These calculated values have been blurred a little, so none is exact

m-HfO2, Al on Hf's site next to Nb on Hf's site by approximate HSE06 → ε(0/-1) − E_V 3.69 eV
wurtzite AlN (P63mc), V_Al defect and Be on the Al sublattice side by side by approximate HSE06 (remark: Be_Al–v_Al can rearrange into a lower defect; v_Al can rearrange into a lower defect) → fixed-charge binding energy for Be_Al(-1) + v_Al(-2) → Be_Al–v_Al(-3) -0.9 eV
InGaZnO4 (P2/m), N on O's site next to interstitial F, an ordered alloy by approximate HSE06 (remark: N_O–F_i(0) can rearrange into a lower defect; the host may rearrange around N_O–F_i(0); N_O–F_i can rearrange into a lower defect; F_i can rearrange into a lower defect) → binding energy of the neutral pair 1.04 eV
wurtzite ZnO, Sn on Zn's site next to a vacancy of O by approximate HSE06 → binding energy (positive if they attract) (Fermi level at mid-gap) 0.46 eV
HfZrO4 (Pc), Al on Zr's site next to N on O's site, an ordered alloy by approximate HSE06 → ε(+1/-1) above the valence band maximum 2.09 eV
C-type Sc2O3, 1NN complex of a vacancy on the Sc sublattice with substitutional N on the O site by approximate HSE06 → +4/+2 thermodynamic level (from VBM) 1.04 eV
β-Si3N4, P_i, q = -1 by approximate r2SCAN → activation energy for migration (along [0 0 1]) 0.72 eV
HfSiO4 (I41/amd), aluminum on the silicon site paired with an Al_Si substitution by approximate HSE06 → binding energy of the pair in charge state -2 -0.07 eV
α-Al2O3, Hf_Al-H_i pair by approximate HSE06 → location of ε(0/-1) above the valence band edge 7.55 eV
cuprite Cu2O, N_O-V_Cu complex by approximate HSE06 (remark: the host may rearrange around v_Cu(0)) → binding energy (positive if they attract) (N_O(0) + v_Cu(0) → N_O–v_Cu(0)) 0.37 eV
wurtzite BeO, nearest-neighbour configuration of the Li-on-Be substitution and the Be monovacancy by approximate HSE06 (remark: Li_Be–v_Be can rearrange into a lower defect) → transition level above valence band (0/-1) 0.66 eV
wurtzite GaN (P63mc), interstitial F beside a F_i interstitial by approximate HSE06 → transition level for -1/-2 relative to the VBM 2.12 eV